These calculated values have been blurred a little, so none is exact.

For the migration energy barrier along the [0 0 1] direction of Cl migration by the interstitial mechanism in TiO2 (P42/mnm, rutile, charge +1), approximate r2SCAN yields about 0.70 eV.
The entry for Geᵢ diffusion in corundum Al₂O₃ (q=+4) records the approximate r2SCAN energy barrier for three-dimensional migration as 3.4 eV.
System: Coᵢ diffusion in rhombohedral AlLaO₃ (q=+1) (remark: At the highest saddle the closed shell isn't the lowest electronic state; If the spin changes on the way, to 2 unpaired electrons, the barrier in r2SCAN could be as low as 1.99 eV; If the spin changes on the way, to 2 unpaired electrons, the barrier in HSE06 could be as low as 1.74 eV); functional: approximate HSE06; migration energy barrier along the [1 2 -1] direction: about 2.80 eV.
Using approximate HSE06, we find that the migration barrier in the (0 0 1) plane for Wᵢ diffusion in tetragonal SnO (q=+2, unpaired electrons: 2) (remark: The search reached its limit of time before it had tried every likely hop, so a lower path is likelier than usual; r2SCAN's barrier changed by +0.36 eV from the smaller supercell to the larger, so it may not be converged in the cell's size; If the spin changes on the way, to 0 unpaired electrons, the barrier in r2SCAN could be as low as 2.15 eV; If the spin changes on the way, to 0 unpaired electrons, the barrier in HSE06 could be as low as 2.08 eV) is about 2.42 eV.
The migration energy barrier along the [0 0 1] direction for interstitial vanadium diffusion in zircon-type ZrSiO₄ (q=+2, unpaired electrons: 3), according to approximate HSE06, is about 1.30 eV.
Note that the approximate HSE06 migration energy barrier along the [1 2 -1] direction for Geᵢ diffusion in rhombohedral AlLaO₃ (q=+4) is about 1.08 eV.
Method: approximate HSE06; property: energy barrier for three-dimensional migration; structure: boron-vacancy-assisted migration of boron-site zinc in zincblende BAs (q=-4) (remark: The guest and the vacancy have formal charges of one sign, so they may repel, and be kept together only by the definition; In r2SCAN a form with the empty site further from the guest, or the host further rearranged, lies up to 0.2 eV below the lowest compact form; The r2SCAN search in 216 sites also met a path whose top is at only about 3.1 eV); value: 3.9 eV.
This section concerns titanium-vacancy-assisted migration of titanium-site nickel in rocksalt TiN, whose energy barrier for three-dimensional migration in approximate r2SCAN is 3.0 eV.
Here the migration energy barrier along the [1 0 0] direction for Oᵢ diffusion in C54 TiSi₂ is given by approximate r2SCAN as about 0.75 eV.
